Estimates, from a fitted model

For each compound: ML-estimated bandgap [eV]; ML-estimated polycrystalline bulk modulus [gigapascals]; ML-estimated Debye characteristic temperature [kelvins]
MgLa3H3O7: 5.16 100 400
PtV2S4Se2: 0.61 51 250
Nd2Si2.5AlO3.5N3: 4.11 140 530
NiC2(ON)2: 3.43 38 380
Na3Mn2P5O16: 5.69 60 470
La(NO3)3: 5.16 33 270
Ga0.93In0.07As0.113Sb0.887: 0.63 58 270
Cr2Mo3O12 (P21/c): 2.51 53 370
Mn0.971Mg0.029O: 3.85 150 510
CsMg0.09W1.91O6: 3.22 90 290
CsAg5S3: 1.26 39 160
CoHg3Te4 (I-42m): 0.30 43 140
HfScCuS4 (Imma): 1.24 90 300
Ca0.3Hg0.7Se: 1.45 44 160
H20Si3.8C15.2O4: 4.96 10 320
Mg2Cd3O5: 3.28 150 450
Cu2.09Zn0.848K0.212Ge0.95Se4: 1.52 60 260
Al0.18Sb1.82Te0.3: 0.48 39 190
MnSbSe3: 0.93 34 180
Rb0.05K0.95EuGeS4: 1.70 28 210
CsAg: 2.31 9 95
KBiSeTe: 0.69 32 180
Li8Mg3Sn3Se12S: 2.29 33 240
Cl7Se2 (P21/c): 3.23 9 150
Mo0.69W0.31S0.3Se1.7: 1.65 49 250
BBr14: 2.28 7.7 100
TbOI: 4.45 41 200
Sm0.94Ca0.06InO3: 4.35 170 420
Cs2TlBiAgBr7: 2.16 21 120
Pb0.1Sn0.9S0.81: 1.06 34 210
CoSi2(SN)2: 2.56 65 440
Te0.96Pb2SeO0.04: 0.27 46 170